Surrogate-model predictions

surrogate r2SCAN+rVV10 predicts that SrNiF₆ (112̄0) on a LiRhO₂ (101̄4) substrate has a work of interfacial separation of 1.81 J m-2.